Approximate values from a learned model for materials that may not exist (not calculations):

Calculations on glassy Hf0.76Zr0.11Al0.07Si0.06Ox with ML-r2SCAN with HSE06's shift (remark: a learned potential made the glass; this method failed a lab check) yield a predicted E_Tauc of 5.46 eV.

With ML-r2SCAN meta-GGA, we obtain for TaNC6 in P63mc (remark: without LO-TO splitting) an ω_max(Γ) of 2160 cm^-1.

With ML-r2SCAN meta-GGA, we obtain for TlV2SbO8 in Pnma a predicted energy gap of 3.20 eV.

With ML-r2SCAN meta-GGA, we obtain for the Pt host with I solute at T = 650 K a ΔG_seg (bulk → GB) of -1.01 eV.